| Crystal | Symmetry | Method | Remark | Result |
|---|---|---|---|---|
| YPd3/zinc oxide (10-10) | - | ML-r2SCAN with HSE06 band edges | this method failed a lab check | barrier height ΦBn -0.24 eV |
| MgIr4Si6 | I-42m | ML-r2SCAN | - | shear modulus G 92 GPa |